{"compound": "Zn₃Pd₂Mo", "space_group": "Cmmm, No. 65", "method": "ML-r2SCAN meta-GGA", "colour CIELAB (L*)": 80.2}
{"compound": "Ti13Se8", "space_group": "C2/m", "method": "ML-r2SCAN meta-GGA", "colour CIELAB (L*)": 76.1}
{"compound": "AlNi₂AuY", "space_group": "Imm2, No. 44", "method": "ML-r2SCAN meta-GGA", "colour CIELAB (L*)": 80.9}
{"compound": "AgNi₄Fe", "space_group": "Pmmm, No. 47", "method": "ML-r2SCAN meta-GGA", "colour CIELAB (L*)": 84.4}
{"compound": "Pt₂Ga₂Ca₂SrBa", "space_group": "P-3m1, No. 164", "method": "ML-r2SCAN meta-GGA", "colour CIELAB (L*)": 78.8}
{"compound": "Pd₃Os₂Co₁₀Cr₁₈Ho₆", "space_group": "Amm2, No. 38", "method": "ML-r2SCAN meta-GGA", "colour CIELAB (L*)": 79.1}
{"compound": "ZnHfO", "space_group": "P4/mmm, No. 123", "method": "ML-r2SCAN meta-GGA", "colour CIELAB (L*)": 79.3}
{"compound": "Mg2ZnNi2Pd5", "space_group": "P4mm", "method": "ML-r2SCAN meta-GGA", "colour CIELAB (L*)": 82.1}